# Values estimated by a neural network

According to ML-DFT-HSE06, Ba2HfSnO6 (space group Fm-3m, no. 225) has an estimated fundamental gap including spin–orbit effects of 5.77 eV.
At the ML-DFT-r2SCAN level, AgTeSeO6 (space group P-31c) shows an Im ε_inter at ħω = 2 eV of 1.28.
According to ML-r2SCAN+rVV10, orthorhombic TiGe2(010)/hexagonal TaB2(0001) has a work function of TiGe2 minus that of TaB2 of -0.25 eV.
At the ML-DFT-r2SCAN level, Ba3Th2ZrAs6 (space group C2/m) shows an Eb (hole polaron) of 17.3 meV.
At the ML-r2SCAN with HSE06's shift level, Al2O3–SiO2–ZrO2–TiO2 glass (25 mol% Al2O3, 36.2 mol% SiO2, 30 mol% ZrO2, 8.8 mol% TiO2) (remark: a learned potential made the glass; this method failed a lab check) shows an optical constant n at 633 nm of 1.787.
At the ML-DFT-r2SCAN level, VInGa2Ir7 (space group Fm-3m, no. 225) shows an Im ε_inter at ħω = 0.5 eV of 44.5.
According to ML-DFT-r2SCAN, YSc7In8S24 (space group R-3, no. 148) has a highest infrared intensity among the vibrational modes of 4309 km/mol.
According to ML-DFT-r2SCAN, Zr8TaV3Ag4 (space group P3m1, no. 156) has a dip reflectance of 51.0 %.
According to ML-r2SCAN+rVV10, Ba2GeSnAs5 (space group Cmc21, no. 36) has a D_calc of 5.57 g cm⁻³.
At the ML-DFT-r2SCAN level, Nb12IrPt3 (space group Pmmm) shows a magnitude of the spin polarization at the Fermi level of 2.0 %.
According to ML-DFT-HSE06, the (01-12) surface of AgAlSe2 (space group P3m1) (from the bulk band edges) has a CBM depth below vacuum of 4.22 eV.
According to ML-r2SCAN+U shifted to the HSE06 gap, NaCoBiF6 (space group P1, no. 1) has a real refractive index (589 nm) of 1.66.
At the ML-DFT-r2SCAN level, VPd12Sn3 (space group P4/mmm, no. 123) shows a largest sphere-integrated spin magnetisation of 1.63 μB.
According to ML-r2SCAN with HSE06 band edges, As on Sn's site in Hf3SnO8 (space group P2) (in the growth that favours it most) (remark: further charges may be stable) has a formation energy (charge 0, Fermi level at VBM) of 1.04 eV.
According to ML-r2SCAN shifted to the HSE06 gap, NaAgTiF6 (space group P-31c, no. 163) has an ordinary index no at 589 nm (E ⊥ c) of 1.61.
According to ML-DFT-r2SCAN, YMnAuSi2 (space group I-4m2, no. 119) has an unscreened Drude plasma frequency ħω_p of 3.53 eV.